Estimates for ideal, clean interfaces

Co(0001) (P63/mmc) deposited on KNO3(11-20) (R3m) by ML-predicted r2SCAN+rVV10 (remark: this method failed a lab check: work of separation) => work of separation W_sep 0.72 J/m2
ZrGe2(010) (Cmcm) deposited on CuSbS2(100) (Pnma) by ML-predicted r2SCAN+rVV10 (remark: this method failed a lab check: work of separation) => work of separation W_sep 1.86 J/m2
Cmcm VB(010) on I4/mmm Ca4Bi2O(001) by ML-predicted r2SCAN+rVV10 (remark: this method failed a lab check: work of separation) => work of separation W_sep 1.54 J/m2
Si2N2O(010)–CuZn(110) interface by ML-predicted r2SCAN+rVV10 (remark: this method failed its lab check) => work of separation W_sep 1.79 J/m2
P42/n Zr3Ge(100) on P4/mmm MnPd(001) by ML-predicted r2SCAN+rVV10 => work of separation W_sep 3.38 J/m2
GaSb(111)A (F-43m) deposited on La2GeI2(0001) (R-3m) by ML-predicted r2SCAN+rVV10 => work of separation W_sep 0.24 J/m2
P63/mmc Ru(0001) on Fm-3m ErAs(100) by ML-predicted r2SCAN+rVV10 => work of separation W_sep 2.76 J/m2
Mg3NF3(100) (Pm-3m) deposited on BaSnO3(100) (Pm-3m) by ML-predicted r2SCAN+rVV10 => work of separation W_sep 3.17 J/m2